Machine-learned estimates follow: all values approximate what the named method would give, and none is a calculation or measurement. Some random noise has been added.

Here the interfacial segregation energy for the Mo interstitial at the plane of contact between Re2P and Si(001) (remark: an idealized interface) is given by ML-r2SCAN meta-GGA as -2.8 eV.
Our ML-r2SCAN meta-GGA estimate of the interface segregation energy (lowest-energy interface site minus semiconductor bulk site) for the Zr_i defect at the interface between Y5Sn3 and Si(001) (remark: an idealized interface) is -1.5 eV.
The ML-r2SCAN meta-GGA result for the minimum segregation energy (interface minus semiconductor interior, at the most favourable site) of amorphous Zr0.7La0.3O1.85 on Si(001) with the vanadium interstitial at the interface (remark: an idealized interface; a learned potential made the glass) is about -0.1 eV.
If ML-r2SCAN meta-GGA is used for Zr at an interstitial site at the boundary between Si(001) and a film of HfRu (relaxed from COD 1538250) (remark: an idealized interface), the resulting minimum segregation energy (interface minus semiconductor interior, at the most favourable site) is -2.02 eV.
Result for C at a site normally held by Si in the interfacial region of Sr5Ge3/SiGe(001) (remark: an idealized interface), ML-r2SCAN meta-GGA level, dopant segregation energy: about -0.19 eV.
If ML-r2SCAN meta-GGA is used for a single Pd interstitial at the buried interface of ScSi-covered Si(111) (remark: an idealized interface), the resulting interface segregation energy (lowest-energy interface site minus semiconductor bulk site) is about -1.3 eV.
Applied to an extra Pt atom between lattice sites at the interface of amorphous Ga0.9Al0.1O1.5 on Si(001) (remark: an idealized interface; a learned potential made the glass), ML-r2SCAN meta-GGA gives the interfacial segregation energy as about -0.51 eV.
Going by ML-r2SCAN meta-GGA, the best-site segregation energy (interface minus semiconductor interior) for an interstitial Ta atom at an interface site in the Ta3Au/Si(110) stack (remark: an idealized interface) should be about -3.97 eV.
With the ML-r2SCAN meta-GGA functional, the segregation energy per atom (most stable interface position minus a position inside the semiconductor) for one Sb atom in place of a host Si atom at the interface of SiGe(110) with an overlayer of HfN (remark: an idealized interface) works out to about -1.8 eV.
Note on Pt2Sn3 (relaxed from COD 1522860) on Si(110) with a single In atom replacing Si at the interface (remark: an idealized interface): interfacial segregation energy (energy at the preferred interface site, taking the semiconductor interior as zero) with ML-r2SCAN meta-GGA is about -1.7 eV.
Estimated dopant segregation energy (best interface site relative to the semiconductor interior, negative if the interface is preferred) for interstitial F at the boundary between Si(001) and a film of Pt3In (remark: an idealized interface) (ML-r2SCAN meta-GGA): about -1.6 eV.
In the case of As occupying one Si site where V3Pd meets Si(110) (remark: an idealized interface), the solute segregation energy (energy with the dopant at its preferred interface site less that with it in the semiconductor) from ML-r2SCAN meta-GGA is -0.7 eV.
